Surrogate-model predictions

crystal  method  remark  work of separation [J/m²]
Y (0001)/N-ended tungsten carbide-structured TaN (10−12) interface  estimated r2SCAN+rVV10  this method has passed no lab check, and failed one on pairs that react  3.93
Na3Sb (0001) [P63/mmc] with a Pt2B (0001) [P63/mmc] overlayer  estimated r2SCAN+rVV10  this method failed a lab check: work of separation  1.61